Estimates, from a fitted model

Each compound, then its ML-estimated band gap E_g [eV]
P4/nmm EuSF 2.02
GdBi₂O₄F 2.67
La₂.₆Nd₀.₄InGe₀.₅S₇ 2.40
Se0.87Te0.13 1.59
Cu₁.₉₉Zn₁.₀₃Ge₀.₉₉Se₃.₅S₀.₅ 1.49
Zn₀.₀₅Al₀.₉₄Sb₀.₉₅Te₀.₀₆ 1.60
Bi₃KSe₅ 0.48
Co₄Sb₂P₂Br₂O₁₁ 3.05
Bi₆.₃Al₀.₇O₅Br₁₁ 2.49
Sn₂La₂Se₇ 0.90
Zn₂P₉H₆C₆Cl 2.75
Ba₃Sn₀.₁₇Bi₂.₈₃Se₈ 0.88
Pb0.99Cd0.01Te 0.31
Hg₂Rb₆Te₃I₁₀Br₁₂ 1.84
TeAsRu 0.80
C₃H₅NCl₀.₉₅Br₀.₀₅ 4.61